ML-r2SCAN predicts that orthorhombic Nb₃CuC (space group Cmcm) has an interband ε_2 at 1 eV of 39. ML-r2SCAN gives CdAu5Al (space group P4/mmm) an interband ε_2 at 1 eV of 29.